Estimated by a model fitted to DFT

- monoclinic HfO2 (space group No. 14), Lu–C complex (Lu_Hf–C_i): ML-predicted DFT-HSE06 (remark: shallow levels aren't counted) transition level above valence band (+3/0) 3.07 eV
- alpha-quartz SiO2, complex formed by the Cr interstitial and the vanadium interstitial: estimated DFT-HSE06 binding energy (positive if they attract) (Cr_i(+1) + vanadium_i(+1) → Cr_i–vanadium_i(+2)) -0.34 eV
- 4H-SiC, Bi–O complex (Bi_C–O_C): ML-predicted DFT-HSE06 (remark: shallow levels aren't counted) transition level above valence band (+1/0) 2.66 eV
- zincite (ZnO), O–P complex (O_Zn–P_Zn): estimated DFT-HSE06 binding energy (positive if they attract) (O_Zn(-1) + P_Zn(+1) → O_Zn–P_Zn(0)) 2.48 eV
- diamond-cubic Ge, Cu–Sb complex (Cu_Ge–Sb_Ge): surrogate DFT-HSE06 binding energy (positive if they attract) (Fermi level at the valence band's top) 0.62 eV
- 2H-WS2 (space group P63/mmc), interstitial Cl next to interstitial F: ML-predicted DFT-HSE06 (remark: shallow levels aren't counted) transition level above valence band (0/-1) 1.33 eV
- ZnSe (space group F-43m), Ni migration by the vacancy mechanism, zinc-blende, on Zn's site, paired with a vacancy of Zn, charge -3: ML-DFT-HSE06 migration barrier 1.25 eV
- HfZrO4 (space group Pc), Hf on Zr's site next to Ta on Hf's site, an ordered alloy: ML-predicted DFT-HSE06 (remark: shallow levels aren't counted) transition level above valence band (0/-1) 5.01 eV